Formula	Space group	System	Theory	Remark	Transition level ε(0/-1) measured from the VBM [eV]
monoclinic MgWO4	C2/m	W_i defect	ML-HSE06	further charges may be stable	4.81
rhombohedral Co4Ge6S7	R-3	In_Co defect	ML-HSE06	further charges may be stable	0.56